According to ML-DFT-r2SCAN, Sr2Au6Ga (P-3m1) has a Young's modulus of 46.5 GPa. At the ML-r²SCAN+rVV10 level, InSbS4 (I-4, tetragonal) shows a Young's modulus of 25.9 GPa. At the ML-DFT-r2SCAN level, ScY3S6 (Ia-3, cubic) shows a Young's modulus of 80 GPa. At the ML-r²SCAN+U level, Sc18FeMo5O36 (P-3) shows a Young's modulus of 203 GPa. At the ML-DFT-r2SCAN level, V4Pd5 (I4/mmm) shows a Young's modulus of 182 GPa. At the ML-DFT-r2SCAN level, NiSmAs (P-6m2, hexagonal) shows a Young's modulus of 141 GPa. At the ML-DFT-r2SCAN level, PaPHfO7 (R3) shows a Young's modulus of 120 GPa. At the ML-DFT-r2SCAN level, AuLiTeO3 (P21/m, monoclinic) shows a Young's modulus of 48.3 GPa.